Properties predicted by machine learning (not calculations).

ML-r2SCAN run on TiCoLa3 [Cmce] finished: E_form = 0.1 eV atom⁻¹
ML-r²SCANh run on Ag2Ta4O11 [R-3c] finished: ε_inf = 5.1